Task: estimate the ML-r2SCAN+rVV10 result for I4/mmm In(001) on I-42d CuGaSe2(110).
Answer: dipole potential step across the interface -0.75 eV

Task: estimate the ML-r2SCAN+rVV10 with HSE06 band edges result for the hydrogen interstitial in CuSbSr in P6$_3$/mmc (optimal growth conditions for forming the defect) (remark: further charges may be stable).
Answer: E$_f$(q = 0, E$_F$ = E$_{VBM}$) 0.60 eV